Surrogate-model predictions for possibly hypothetical materials (not simulated directly)

[ML-r²SCAN+rVV10 with HSE06 band edges] Ir(001)/YAlO3(100) interface: electron barrier height = 3.81 eV